ML-r2SCAN+rVV10 gives amorphous Hf83B17 oxynitride with 13% N (remark: a learned potential made the glass) a volumetric mass density of 8.7 g/cc. ML-r2SCAN+rVV10 gives amorphous Ta25.6Sn3.5O70.9 (remark: a learned potential made the glass) a volumetric mass density of 7.4 g/cc.